Machine-learning estimates, not calculations

estimated r²SCAN+rVV10 predicts that Pm$\bar{3}$m ScPt(110) covered by Pm$\bar{3}$m FeRh(110) has a work of interfacial separation of 2.97 J/m^2. estimated r²SCAN+rVV10 predicts that Cmcm CaAg(111) covered by P2$_1$/c MoO$_2$(10$\bar{1}$) has a work of interfacial separation of 1.97 J/m^2. estimated r²SCAN+rVV10 predicts that I4/mmm SrGa$_4$(101) covered by Fm$\bar{3}$m ZrN(100) has a work of interfacial separation of 1.5 J/m^2. estimated r²SCAN+rVV10 predicts that Fm$\bar{3}$m Co(110) covered by Cmcm VB(001) has a work of interfacial separation of 4.59 J/m^2. estimated r²SCAN+rVV10 predicts that P$\bar{3}$m1 MgBe$_2$N$_2$(10$\bar{1}$1) covered by Fm$\bar{3}$m Ag(111) (remark: this method failed a lab check: work of separation) has a work of interfacial separation of 0.72 J/m^2. estimated r²SCAN+rVV10 predicts that P4$_2$/mnm TiO$_2$(100) covered by Pm$\bar{3}$m TiRu(110) (remark: this method failed a lab check: work of separation) has a work of interfacial separation of 2.12 J/m^2. estimated r²SCAN+rVV10 gives Pm-3m NiAl(110) on Fm-3m Yb(111) a work of interfacial separation of 2.42 J/m^2. estimated r²SCAN+rVV10 gives R$\bar{3}$m Bi(01$\bar{1}$2) covered by Fd$\bar{3}$m ZrMo$_2$(110) a work of interfacial separation of 2.98 J/m^2. estimated r²SCAN+rVV10 gives P4/nmm NaMgAs(001) covered by P6$_3$/mmc Nb$_4$AlC$_3$(0001) (remark: this method failed a lab check: work of separation) a work of interfacial separation of 0.76 J/m^2. estimated r²SCAN+rVV10 gives R$\bar{3}$c Fe$_2$O$_3$(10$\bar{1}$1) covered by P2/c InTaO$_4$(010) a work of interfacial separation of 1.52 J/m^2. estimated r²SCAN+rVV10 predicts that Pnnm Pd2B(010) on C2/m Nb6C5(11-1) has a work of interfacial separation of 2.89 J/m^2. estimated r²SCAN+rVV10 predicts that Fm-3m LiI(100) on Fm-3m CrN(100) has a work of interfacial separation of 0.48 J/m^2. estimated r²SCAN+rVV10 gives Pnma NdRhO3(001) on R-3c InF3(01-12) a work of interfacial separation of 1.61 J/m^2. estimated r²SCAN+rVV10 gives Pm$\bar{3}$m CsBr(110) covered by F$\bar{4}$3m NiMnSb(110) (remark: this method failed a lab check: work of separation) a work of interfacial separation of 0.64 J/m^2. estimated r²SCAN+rVV10 gives P4$_2$/mnm ZnF$_2$(110) covered by Pm$\bar{3}$m KMgF$_3$(110) a work of interfacial separation of 1.04 J/m^2. estimated r²SCAN+rVV10 predicts that P6$_3$/mmc CuAlO$_2$(10$\bar{1}$0) covered by I$\bar{4}$ Zr$_3$Te(100) (remark: this method failed a lab check: work of separation) has a work of interfacial separation of 1.78 J/m^2. estimated r²SCAN+rVV10 gives P4/nmm ZrS(001) on Fm-3m BaO(100) (remark: this method failed a lab check: work of separation) a work of interfacial separation of 0.53 J/m^2. estimated r²SCAN+rVV10 predicts that Cmcm AgCuS(010) covered by I$\bar{4}$2d CuAlTe$_2$(110) has a work of interfacial separation of 0.51 J/m^2. estimated r²SCAN+rVV10 predicts that Pm$\bar{3}$m ScAl$_3$(111) covered by Pm$\bar{3}$m LuPd(100) has a work of interfacial separation of 2.89 J/m^2. estimated r²SCAN+rVV10 predicts that Pm-3m ZrRh3(100) on Pm-3m LaMg(110) has a work of interfacial separation of 3.8 J/m^2. estimated r²SCAN+rVV10 predicts that CuZn(110) on BaO(110) (rock salt structure) (remark: this method failed a lab check: a work of adhesion's change between two substrates) has a work of separation (WoS) of 1.43 J/m^2. estimated r²SCAN+rVV10 gives Pbca ZnAs(100) covered by Pm$\bar{3}$n Nb$_3$Pt(100) (remark: this method failed a lab check: work of separation) a work of interfacial separation of 3.16 J/m^2. estimated r²SCAN+rVV10 gives P6$_3$/mmc V$_2$AlC(10$\bar{1}$0) covered by P6/mmm LaGa$_2$(10$\bar{1}$2) a work of interfacial separation of 1.65 J/m^2. estimated r²SCAN+rVV10 gives Im$\bar{3}$m Cs(100) covered by Fm$\bar{3}$m ScB$_{12}$(111) a work of interfacial separation of 1.18 J/m^2.